Output of a DFT surrogate for materials that may not exist (not simulated directly)

When YCuPPd4Au2 (P4/nmm, tetragonal) is calculated with ML-r2SCAN, the VLT (10 nm film) is 26.8 %. When the point defect Pb_Tl in Al2TlP3 (Cc, monoclinic) (growth conditions giving the lowest defect formation energy) is calculated with ML-r²SCAN with HSE06 band edges (remark: further charges may be stable), the formation energy at the VBM for charge state +1 is 0.02 eV. We ran ML-r2SCAN on Mg2Sc3Pd2Pt2 (P3m1) and found that its lowest plasma frequency ωp is 3.13 eV. We ran ML-r2SCAN on RuCrB2 (Amm2) and found that its R(450 nm) is 51.3 %.